Neural-network predictions for real and hypothetical materials (not first-principles results):

Calculations on a C-for-P substitution (C_P) in ordered In0.75Al0.25P [P-43m] with ML-r²SCAN with HSE06 band edges (remark: further charges may be stable) yield an acceptor ionization energy (0/-) of 0.08 eV.
Calculations on interstitial As in ScAsO4 [P2/c] with ML-r²SCAN with HSE06 band edges (remark: further charges may be stable) yield an acceptor ionization energy (0/-) of 3.94 eV.
With ML-HSE06 hybrid DFT, we obtain for an As-for-Te substitution (As_Te) in PbSnTe2 [R3m] (remark: further charges may be stable) an acceptor ionization energy (0/-) of 0.00 eV.
Calculations on a N-for-Se substitution (N_Se) in Ag2MgSiSe3S [Cm] with ML-r²SCAN with HSE06 band edges (remark: further charges may be stable) yield an acceptor ionization energy (0/-) of 0.30 eV.
With ML-r²SCAN with HSE06 band edges, we obtain for a Nb-for-Hf substitution (Nb_Hf) in Hf2ZrO6 [P21/c] (remark: further charges may be stable) an acceptor ionization energy (0/-) of 4.38 eV.
With ML-HSE06 hybrid DFT, we obtain for a S-for-Br substitution (S_Br) in CaBr2·6H2O [P321] (remark: further charges may be stable) an acceptor ionization energy (0/-) of 2.09 eV.
Calculations on As on Se's site in Cu2CdSnSe2S2 [C2] with ML-DD-RSH-CAM (remark: further charges may be stable) yield an acceptor ionization energy (0/-) of 0.86 eV.
With ML-r²SCAN+rVV10 with HSE06 band edges, we obtain for a N-for-S substitution (N_S) in Cd2ZnS3 [Cmc21] (remark: further charges may be stable) an acceptor ionization energy (0/-) of 0.58 eV.